Cu2RhFe (space group I-4m2) / ML-r²SCAN / ħω_p 5.43 eV
Cu2MgBa (space group P63/mmc) / ML-r²SCAN / ħω_p 4.55 eV
CoNiGe2 (space group Pmc21) / ML-r²SCAN / ħω_p 3.16 eV
LaMnAu (space group Immm) / ML-r²SCAN / ħω_p 2.60 eV
Bi2Au2Sb (space group R-3m) / ML-r2SCAN+rVV10 / ħω_p 7.84 eV
BaSm2AlIn2Pd4 (space group Amm2) / ML-r²SCAN / ħω_p 3.26 eV
Ca3Mn3Cr4Si4Ru2 (space group P-4m2) / ML-r²SCAN / ħω_p 2.10 eV
Al2Pd8Zr (space group C2/m) / ML-r²SCAN / ħω_p 3.75 eV
Ba4AuIn (space group C2/c) / ML-r²SCAN / ħω_p 1.67 eV
La2In3Ag (space group Pmm2) / ML-r²SCAN / ħω_p 3.12 eV
GaFe8Zr3 (space group P3m1) / ML-r²SCAN / ħω_p 2.18 eV
SrMo2P3O12 (space group R-3c) / ML-r²SCAN / ħω_p 0.59 eV
PdPt2Mg2 (space group C2/c) / ML-r²SCAN / ħω_p 4.36 eV
PdPt (space group Pmmn) / ML-r²SCAN / ħω_p 6.40 eV
BiNi3N (space group I-4m2) / ML-r2SCAN+rVV10 / ħω_p 3.67 eV
LaPtSc3 (space group P21/m) / ML-r²SCAN / ħω_p 1.79 eV
NiV5Sc15Mg3 (space group Cmmm) / ML-r²SCAN / ħω_p 1.40 eV
CuPdTe4 (space group P2/m) / ML-r2SCAN+rVV10 / ħω_p 5.06 eV
AlGa4RhY (space group P4/mmm) / ML-r²SCAN / ħω_p 5.27 eV
Sc2SiP (space group Cmcm) / ML-r2SCAN+rVV10 / ħω_p 2.98 eV
Au4In2Si (space group P21/m) / ML-r²SCAN / ħω_p 5.12 eV
UTh2Hf3C3N3 (space group R3m) / ML-r²SCAN / ħω_p 3.01 eV
Pt6Mo2Ga3VZr (space group Imm2) / ML-r²SCAN / ħω_p 2.81 eV
Ba2GaGe (space group Amm2) / ML-r²SCAN / ħω_p 1.81 eV
LaRh6Zn6 (space group Immm) / ML-r²SCAN / ħω_p 3.63 eV
AlNb4C2As (space group P-6m2) / ML-r²SCAN / ħω_p 4.14 eV
BiSn5Rh6 (space group P3) / ML-r²SCAN / ħω_p 3.17 eV
Cr3RhCa2 (space group R-3m) / ML-r²SCAN / ħω_p 2.61 eV
Sr6Ca2Mn15Ni5C12 (space group P-3m1) / ML-r²SCAN / ħω_p 1.52 eV
Sn4RuMg (space group Pmma) / ML-r²SCAN / ħω_p 3.13 eV
CrRh2O6 (space group C2/m) / ML-r2SCAN+rVV10 / ħω_p 1.65 eV
Rh6IrV2Mn (space group Ibam) / ML-r²SCAN / ħω_p 3.36 eV